Formula; Symmetry; Method; Remark; Result
CaIn3P; I4mm; ML-DFT (r2SCAN); -; resistivity times mean free path along worst axis 57 ×10⁻¹⁶ Ω m²
AgSeF6; R-3; ML-DFT (r2SCAN); -; universal anisotropy index 6.3
Sc2IrPtSi4; Amm2; ML-DFT (r2SCAN); -; permittivity at 633 nm (ε1) 2.4
Sr4Cr4Fe3GeO20; P2/m; ML-r2SCAN+U; -; log moment slope with log volume 0.19
MoTi3Ga2; P6/mmm; ML-DFT (r2SCAN); -; absorption of a small sphere in water (700 to 1350 nm) 4.01 μm²/μm³
Fm-3m Pt(111) on Pnma YCuS2(001); -; ML-r2SCAN+rVV10 with HSE06 band edges; this method failed a lab check; hole barrier 1.43 eV
HfSn24As7Se24; P1; ML-r2SCAN+rVV10; -; net moment 0.001 μB/atom
Th4MnCu4Sn; P4mm; ML-DFT (r2SCAN); -; permittivity at 633 nm (ε1) -5.7
Sr3ZnSi2; P2_1/c; ML-hybrid DFT (HSE06); -; net moment 0.001 μB/atom
Ni3Zn; Imm2; ML-DFT (r2SCAN); -; formation energy with spin-orbit coupling -0.08 eV/atom
Ti3WMn2; P4/mmm; ML-DFT (r2SCAN); -; highest plasma frequency 4.49 eV
CoNi2Pt; P-3m1; ML-DFT (r2SCAN); -; lowest plasma frequency 5.29 eV
Sr6ZrSe8; Fm-3m; ML-r2SCAN+rVV10 and r2SCAN; -; electron Frohlich coupling 2.47
Si0.3125Ge0.6875/Si0.5Ge0.5 on Si(001); -; ML-HSE06 with spin–orbit coupling; -; predicted first layer's gap 0.64 eV
B5H12AlN; P2_1/c; ML-r2SCAN+rVV10 shifted to the HSE06 gap; -; Abbe number 40.1
Zr8FeSn2; Immm; ML-DFT (r2SCAN); -; rms Fermi velocity 2.33 ×10⁵ m/s